Surrogate-model predictions

Pm-3m NiAl(110) on Pnma BiCuS2(100) by ML-r²SCAN+rVV10 (remark: this method failed a lab check: work of separation) => separation work 1.45 J m-2
Fd-3m YIr2(111) on R-3m Pt2Te3(0001) by ML-r²SCAN+rVV10 => separation work 2.04 J m-2
Fd-3m LaNi2(111) on R-3m Bi2Te3(0001) by ML-r²SCAN+rVV10 (remark: this method failed a lab check: work of separation) => separation work 1.58 J m-2
I4/mmm Ba2SnO4(001) on P-4m2 AlInP2(001) [zincblende (100)] by ML-r²SCAN+rVV10 => separation work 0.99 J m-2
Nb(110)/TiC(110) by ML-r²SCAN+rVV10 (remark: this method has passed no lab check, and failed one on pairs that react) => ideal work of separation (W_sep) 4.99 J m-2
Ti(0001) on CaMoO4(001) (scheelite structure) by ML-r²SCAN+rVV10 (remark: this method failed a lab check: a work of adhesion's change between two substrates) => ideal work of separation (W_sep) 3.2 J m-2
Fm-3m Co2FeAl(111) on P-3m1 CaMg2Bi2(0001) by ML-r²SCAN+rVV10 (remark: this method failed a lab check: work of separation) => separation work 2.23 J m-2
Pmmn Ag3Sn(100) on P4/mmm MnPt(001) by ML-r²SCAN+rVV10 => separation work 2.69 J m-2